Machine-learning estimates, not calculations

Y5Si3 (10-10)/VH2 (111) by ML-r²SCAN+rVV10 → ideal work of separation 2.2 J/m²
RuAl (100)/Ti2O (10-10) by ML-r²SCAN+rVV10 → ideal work of separation 6.8 J/m²